Provenance: each value below was estimated by a machine-learned model emulating the named method, and none was calculated or measured. Some random noise has been added.

For the Sc(0001)/B-ended ZrB2(0001) (aluminium diboride structure) stack with 11.5 atoms/nm² of H between the layers (remark: not checked against measurements), the ML-r2SCAN relaxed separation work (lower of the values for leaving the impurity on the film or on the substrate) is 6.1 J/m2.
The table lists the ML-r2SCAN interfacial work of separation for a film of NiAl(110) on Si-ended CoSi(111) (FeSi structure) with 10.6 atoms of O per square nanometre at the interface (remark: not checked against measurements) as 1.16 J/m2.
The ML-r2SCAN data give the work of separation after relaxation for Au(111) deposited over 4.8e14 atoms/cm² of H on NaF(001) (rock salt structure) (remark: not checked against measurements) as 0.0 J/m².
Our ML-r2SCAN estimate of the relaxed work of adhesion for the Ba(110)/fluorite-type ThO2(111) interface after the addition of a sheet density of 8.2e14 F atoms per cm² (remark: not checked against measurements) is about 0.92 J/m2.
For an overlayer of Pt3Sn(111) on O-ended delafossite-type PdCoO2(0001) with 7.9e14 Al atoms per square centimetre at the buried interface (remark: not checked against measurements), the relaxed separation work at the ML-r2SCAN level of theory is 3.0 J/m2.
Our ML-r2SCAN+rVV10 estimate of the relaxed work of separation (impurity left on the energetically preferred surface) for the Pt(001)/SiO2(101) (α-cristobalite structure) interface after the addition of an amount of H equivalent to 0.42 ML (remark: this method failed a lab check: a work of adhesion's change between two substrates) is about 0.2 J/m².
Within ML-r2SCAN+rVV10, the relaxed interfacial work of separation for B-type pentoxide-type Nb2O5(111) coated with Os(0001), with an amount of H equivalent to 1/4 ML at the boundary (remark: this method failed a lab check: a work of adhesion's change between two substrates) comes to 1.8 J/m2.
Our ML-r2SCAN+rVV10 estimate of the relaxed separation work (lower of the values for leaving the impurity on the film or on the substrate) for the Ir(111)-on-MgWO4(010) (wolframite structure) interface carrying N at an areal density of 10.9 nm^-2 (remark: this method failed a lab check: a work of adhesion's change between two substrates) is about 0.2 J/m2.
With ML-r2SCAN+rVV10, the film-substrate work of separation (including relaxation, with the impurity remaining on the surface where it is more stable) for an interface holding a sheet density of 8.8e14 Cl atoms per cm² between Sn(100) and Ni2B(101) (CuAl2 structure) (remark: this method has passed no lab check, and failed one on pairs that react) is about 0.9 J/m².
In the case of Pt(001) on delafossite-type PtCoO2(11-20) with N impurities at 1.4e15 cm⁻² where the two meet (remark: not checked against measurements), the work of separation after relaxation from ML-r2SCAN is 0.04 J/m2.
The ML-r2SCAN+rVV10 data give the interfacial work of separation for Ba(110) on Zr-ended aluminium diboride-type ZrB2(0001) with B at an areal density of 4.8 nm^-2 between them (remark: this method has passed no lab check, and failed one on pairs that react) as 2.3 J/m2.
For the relaxed film-substrate work of separation of the Ru(0001)/α-cristobalite-type SiO2(101) boundary decorated with C impurities at 6.1e14 cm⁻² (remark: this method failed a lab check: a work of adhesion's change between two substrates), ML-r2SCAN+rVV10 yields 0.7 J/m2.
Method: ML-r2SCAN+rVV10; property: relaxed separation work (lower of the values for leaving the impurity on the film or on the substrate); structure: Pd(111) in contact with orthorhombic perovskite-type SrSnO3(001) across an interface containing an amount of B equivalent to 0.43 ML (remark: this method failed a lab check: a work of adhesion's change between two substrates); value: 3.0 J/m².
For RuSi(110) (caesium chloride structure) coated with TiN(001), with Mg at 13.0 atoms per nm² at the boundary (remark: this method has passed no lab check, and failed one on pairs that react), the relaxed interfacial work of separation expected from ML-r2SCAN+rVV10 is 1.5 J/m2.
Modelling rhenium diboride-type ReB2(10-10) covered first with O at an areal density of 4.6 nm^-2 and then with NiAl(110) (remark: this method has passed no lab check, and failed one on pairs that react) with ML-r2SCAN+rVV10, one finds that the relaxed film-substrate work of separation is about 2.57 J/m².
Method: ML-r2SCAN; property: relaxed separation work; structure: the Al(001)-on-C49-type HfSi2(111) interface carrying 3.9 B atoms per square nanometre (remark: not checked against measurements); value: 1.79 J/m².
The table lists the ML-r2SCAN+rVV10 relaxed film-substrate work of separation for Re(0001)/wolframite-type MgWO4(-111) with 8.2e14 atoms/cm² of Cr between film and substrate (remark: this method failed a lab check: a work of adhesion's change between two substrates) as about 1.8 J/m2.
